Estimates for ideal, clean interfaces

At the surrogate r²SCAN+rVV10 level, titanium disilicide (021) [Cmcm] grown on A15 Nb3Te (110) shows an interface separation energy of 4.4 J m⁻².